Estimates, from a fitted model

# ML-estimated melting point T_m [K]; ML-estimated characteristic Debye temperature [kelvin]; ML-estimated formation enthalpy [eV/atom]
Ni₂Pt = 1733, 347, -0.09
Au₂Zr = 1910, 223, -0.62
monoclinic Cl₄H₁₄O₁₅Sr₂ (C2/c, No. 15) = 501, 298, -0.80
LuNdO₃ = 2515, 401, -3.83
Cl₃PSe = 316, 146, -0.64
Tl₂Zr = 1328, 202, -0.19
B₄Sc = 2906, 1025, -0.61
Na₃Pt₂ = 1056, 229, -0.27
LiAsH6 = 357, 316, 0.00
SiYb₂ = 1453, 201, -0.59
Pd3In2 = 1338, 235, -0.60
I₁₇In₂Na₂Sc₃ = 681, 114, -1.13
CsF₆InRb₂ = 1250, 220, -2.96
cubic HoO (Fm3̄m, No. 225) = 2894, 358, -3.12
AgGe = 695, 234, 0.09
rhombohedral Mn₄PtSb₁₇ (R3m, No. 160) = 895, 226, -0.15
cubic Te₀.₁PbS₀.₉ (Fm3̄m, No. 225) = 1296, 189, -0.48
Ag₁₃Na = 1130, 219, -0.01
K3SbS3 = 920, 197, -1.14
DyH₃ = 1400, 428, -0.63
Rb2Mg2ClF11 = 644, 270, -2.59
Sr₀.₉₂Ca₀.₀₈Cd₃F₈ = 1304, 319, -2.88
AgHS = 633, 174, -0.10
Gd2Hg17 = 661, 112, -0.21
CuF₅Rb₃ = 981, 236, -2.61
cubic Al₁₆Co₇Sc₆ (Fm3̄m, No. 225) = 1543, 504, -0.59
LiLuO₂ = 2225, 409, -3.23
Hg3Se2F2 = 786, 141, -0.89
Ga2Ni3S2 = 1087, 321, -0.56
Cl₆K₃Y = 980, 207, -2.44
F₆InKLi₂ = 1144, 359, -3.02
CdPm = 1330, 195, -0.41